Estimates for ideal, clean interfaces

surrogate r2SCAN+rVV10 gives a LiRhO2(0001)/ilmenite-type CaSnO3(01-12) junction a W_sep of 1.24 J/m².

surrogate r2SCAN+rVV10 gives a rock-salt NbN(100)/CuS2(100) junction a W_sep of 1.77 J/m².

surrogate r2SCAN+rVV10 gives a PdCu3(100)/YCuO2(10-10) junction (remark: this method failed a lab check: work of separation) a W_sep of 1.39 J/m².

surrogate r2SCAN+rVV10 predicts that a LaZn(110)/NiF2(110) junction (remark: this method failed a lab check: work of separation) has a W_sep of 0.93 J/m².

surrogate r2SCAN+rVV10 gives a CaGeN2(110)/KPrO2(10-14) junction a W_sep of 1.28 J/m².

surrogate r2SCAN+rVV10 predicts that an YMg(100)/Be(0001) junction has a W_sep of 2.7 J/m².

surrogate r2SCAN+rVV10 predicts that an Ag3Sn(001)/LaBi(100) junction has a W_sep of 1.17 J/m².

surrogate r2SCAN+rVV10 gives a WSe2(0001)/KPrO2(0001) junction a W_sep of 0.27 J/m².

surrogate r2SCAN+rVV10 predicts that HfSiO4(101) with a NiAl(110) overlayer (remark: this method failed a lab check: a work of adhesion's change between two substrates) has a W_sep of 1.19 J/m².

surrogate r2SCAN+rVV10 gives a SmSI(0001)/cubic C(111) junction a W_sep of 0.51 J/m².

surrogate r2SCAN+rVV10 gives a Nb3B2(100)/In(101) junction a W_sep of 2.67 J/m².

surrogate r2SCAN+rVV10 gives a PbTi3O7(100)/FeSi(110) junction a W_sep of 1.12 J/m².